Estimates, from a fitted model

# ML-estimated phononic thermal conductivity [W/(m K)]; ML-estimated Debye temperature Θ_D [K]; ML-estimated formation enthalpy [eV/atom]; ML-estimated thermal conductivity [W/(m K)]; ML-estimated shear modulus μ [GPa]
Na$_{0.9}$Cs$_{0.1}$Ag$_2$: 1.2 193 -0.06 64 17
Bi2 Mg1 Zn2: 1.4 171 -0.15 1.8 16
YbCd$_2$Bi$_{1.5}$Sb$_{0.5}$: 1.4 148 -0.42 1.2 19
Bi2 Yb1 Zn2 [P-3m1, #164]: 2.1 164 -0.41 1.9 19
Ru3 Si9 Y1: 6.3 566 -0.50 7.1 100
Ag1 La1 Se2: 0.8 215 -1.49 0.9 24
Nb0.8Co0.3Ni0.7Sb: 3.5 312 -0.36 4.6 60
Hf1 Zn1 Zr1: 6.2 279 -0.25 17 51
Rh1 Ru1 Sb6: 2.4 254 -0.29 2.8 51
Al1 Co1 Ta1: 11 370 -0.44 10 90
Hg5AlInSe8 [F-43m]: 0.45 152 -0.43 0.56 16
Ca$_{0.6}$Yb$_{0.4}$Cu$_{1.75}$As$_2$: 1.7 248 -0.62 12 32
Fe1 Sn1 Te3: 1.4 162 -0.21 1.5 16
P4 Pr3 Rb3 Te16: 0.49 140 -0.77 0.62 9
Tb$_{0.94}$Nd$_{0.06}$Ni$_{0.74}$Bi$_{1.9}$: 1.5 186 -0.62 11 30
ZnCu1.95Tl0.05GeTe4: 3.1 225 -0.25 2.8 23
Al2 Ca5 P6: 2.5 409 -1.19 2.4 37
Co2 Na3 Se4 [Pnma, #62]: 1.7 207 -0.78 1.6 14
Ca5Ga2Ge6: 2.1 313 -0.55 9 34
TePNi: 6.2 313 -0.31 22 51
Mg1 Sn2 Te4: 0.9 178 -0.47 0.73 15
Ce1 Pr3 Se3: 2.5 213 -1.83 1.8 30
S1 Te1 Ti1: 3.7 234 -1.13 4.2 21
Ba1 Ge2 Rh2: 5.0 261 -0.78 24 43
Bi1 Hf1 Ni1 [F-43m, #216]: 4.2 233 -0.41 13 51
Be1 Sb2 Sn1: 10 275 -0.01 8 31
Eu1 Mg2 N2: 10 500 -1.05 9 76
Cl3 Sb1 Si1 [R-3, #148]: 1.1 149 -1.02 1.1 5.6
Ca5 Ga2 Sb6: 1.2 243 -0.85 1.4 25
Ni5 P2: 2.6 389 -0.53 15 60
Ag2 Hg1 Sn1 Te4: 0.51 148 -0.15 0.80 13
Be4 P3 Rb1: 6.6 504 -0.51 6.6 43